Estimates for ideal, clean interfaces

Gd2BiO2(001) (I4/mmm)/ZrMo2(100) (Fd-3m)
functional: ML-r2SCAN+rVV10
ideal work of separation (W_sep): 3.18 J m⁻²

TaS2(0001) (P63/mmc)/AgAlTe2(110) (I-42d)
functional: ML-r2SCAN+rVV10
remark: this method failed a lab check: work of separation
ideal work of separation (W_sep): 0.24 J m⁻²

Fm-3m GeTe(100) on Pnma Sr2Ge(001)
functional: ML-r2SCAN+rVV10
ideal work of separation (W_sep): 1.16 J m⁻²

VH2(111) (Fm-3m)/Ru7B3(0001) (P63mc)
functional: ML-r2SCAN+rVV10
ideal work of separation (W_sep): 3.75 J m⁻²

P42/mnm TaO2(110) on I-42d CaGeN2(110)
functional: ML-r2SCAN+rVV10
remark: this method failed a lab check: work of separation
ideal work of separation (W_sep): 1.26 J m⁻²

Al(100) (Fm-3m)/RbPrSe2(10-11) (R-3m)
functional: ML-r2SCAN+rVV10
remark: this method failed a lab check: work of separation
ideal work of separation (W_sep): 0.4 J m⁻²

FeNi3(110) (Pm-3m)/LaYO3(100) (Pnma)
functional: ML-r2SCAN+rVV10
remark: this method failed a lab check: work of separation
ideal work of separation (W_sep): 2.17 J m⁻²

In(001) (I4/mmm)/SrZnF4(001) (I41/a)
functional: ML-r2SCAN+rVV10
remark: this method failed a lab check: work of separation
ideal work of separation (W_sep): 0.3 J m⁻²

Fd-3m MgCu2(110) on Pm-3m ScRh3(111)
functional: ML-r2SCAN+rVV10
ideal work of separation (W_sep): 3.3 J m⁻²

Pm-3m YPd3(111) on Pm-3m Mg3NF3(100)
functional: ML-r2SCAN+rVV10
remark: this method failed a lab check: work of separation
ideal work of separation (W_sep): 1.25 J m⁻²

HfSiO4(100) (I41/amd)/La2O3(0001) (P-3m1)
functional: ML-r2SCAN+rVV10
ideal work of separation (W_sep): 2.04 J m⁻²

Au(001) on top of B-terminated AlB2(0001)
functional: ML-r2SCAN+rVV10
remark: this method has passed no lab check, and failed one on pairs that react
separation work: 2.12 J m⁻²

Pb(111) on top of ZrSi2(001)
functional: ML-r2SCAN+rVV10
remark: this method has passed no lab check, and failed one on pairs that react
separation work: 1.25 J m⁻²

HgPo(100) (Fm-3m)/LiGa(110) (Fd-3m)
functional: ML-r2SCAN+rVV10
ideal work of separation (W_sep): 1.45 J m⁻²

SmRh(100) (Pm-3m)/Co2B(101) (I4/mcm)
functional: ML-r2SCAN+rVV10
ideal work of separation (W_sep): 4.1 J m⁻²

I41md TaP(001) on I-42d AgGaSe2(110)
functional: ML-r2SCAN+rVV10
remark: this method failed a lab check: work of separation
ideal work of separation (W_sep): 2.62 J m⁻²

Ti2GaN(0001) (P63/mmc)/Cs2TeBr6(111) (Fm-3m)
functional: ML-r2SCAN+rVV10
remark: this method failed a lab check: work of separation
ideal work of separation (W_sep): 1.77 J m⁻²

Fm-3m ZrN(100) on P-3m1 ZrS2(0001)
functional: ML-r2SCAN+rVV10
remark: this method failed a lab check: work of separation
ideal work of separation (W_sep): 1.59 J m⁻²

V2C(010) (Pbcn)/MgTa2O6(101) (P42/mnm)
functional: ML-r2SCAN+rVV10
remark: this method failed a lab check: work of separation
ideal work of separation (W_sep): 2.05 J m⁻²

CrO2(110) (P42/mnm)/SnTe(110) (Fm-3m)
functional: ML-r2SCAN+rVV10
remark: this method failed a lab check: work of separation
ideal work of separation (W_sep): 0.98 J m⁻²

TiSi(210) (Pnma)/Rh(100) (Fm-3m)
functional: ML-r2SCAN+rVV10
ideal work of separation (W_sep): 4.83 J m⁻²

P63/mmc PtSn(10-10) on P21/m Bi2In4S9(100)
functional: ML-r2SCAN+rVV10
remark: this method failed a lab check: work of separation
ideal work of separation (W_sep): 0.47 J m⁻²

Co(10-10) (P63/mmc)/CaI2(0001) (P-3m1)
functional: ML-r2SCAN+rVV10
remark: this method failed a lab check: work of separation
ideal work of separation (W_sep): 0.39 J m⁻²

Pnnm PtGe2(010) on R3m BaTiO3(11-20)
functional: ML-r2SCAN+rVV10
remark: this method failed a lab check: work of separation
ideal work of separation (W_sep): 1.11 J m⁻²